CsErCdTe3 (Cmcm), Ca on Cs's site
functional: ML-HSE06
remark: further charges may be stable; 4f levels left out
(-/0) CTL below the CBM: 0.24 eV